Estimated by a model fitted to DFT

| Formula | Functional | Remark | Result |
|---|---|---|---|
| hexagonal Ti₂GaC(10-10) on orthorhombic Co₂Si(101) | estimated r²SCAN+rVV10 | - | interface separation energy 3.1 J/m^2 |
| P63/mmc Hf(10-11) on I4/mmm Cs2HgO2(001) | estimated r²SCAN+rVV10 | this method failed a lab check: work of separation | interface separation energy 0.6 J/m^2 |
| hexagonal TaB₂(10-11) on B2 TiTc(111) | estimated r²SCAN+rVV10 | - | interface separation energy 4.2 J/m^2 |
| anti-Ruddlesden-Popper Ca₄P₂O(001) on rock-salt CdO(100) | estimated r²SCAN+rVV10 | - | interface separation energy 1.2 J/m^2 |
| Cmcm TaB(111) on I4/mmm Tb2O2Te(101) | estimated r²SCAN+rVV10 | this method failed a lab check: work of separation | interface separation energy 1.6 J/m^2 |
| NiAs-type RhTe(10-11) on hexagonal Co(0001) | estimated r²SCAN+rVV10 | - | interface separation energy 2.6 J/m^2 |
| β-Mn-type Mo₃Al₂C(110) on fcc Pt(110) | estimated r²SCAN+rVV10 | - | interface separation energy 5.6 J/m^2 |
| Pnma Ni2Si(001) on Im-3m Ta(100) | estimated r²SCAN+rVV10 | - | interface separation energy 4.8 J/m^2 |
| Pnma PtGe(001) on I4/mmm WSi2(001) | estimated r²SCAN+rVV10 | - | interface separation energy 2.6 J/m^2 |
| hexagonal MgB₂(0001) on scheelite-type SrZnF₄(101) | estimated r²SCAN+rVV10 | this method failed a lab check: work of separation | interface separation energy 1.8 J/m^2 |
| fcc Pt(100) on scheelite-type SrZnF₄(001) | estimated r²SCAN+rVV10 | this method failed a lab check: work of separation | interface separation energy 0.5 J/m^2 |
| hexagonal Tm(0001) on B2 HoRh(111) | estimated r²SCAN+rVV10 | - | interface separation energy 3.3 J/m^2 |
| F-43m GaSb(110) on R-3m KPrS2(10-14) | estimated r²SCAN+rVV10 | - | interface separation energy 0.4 J/m^2 |
| Al(111) on Sr-terminated SrZrO₃(010) | estimated r²SCAN+rVV10 | this method failed a lab check: a work of adhesion's change between two substrates | work of interfacial separation per unit area 1.1 J/m^2 |
| cubic TmMg(100) on L21 Co₂FeAl(100) | estimated r²SCAN+rVV10 | - | interface separation energy 3.6 J/m^2 |
| Zr(0001) on Y2SiO5(001) (X2 oxyorthosilicate structure) | estimated r²SCAN+rVV10 | this method failed a lab check: a work of adhesion's change between two substrates | work of interfacial separation per unit area 1.7 J/m^2 |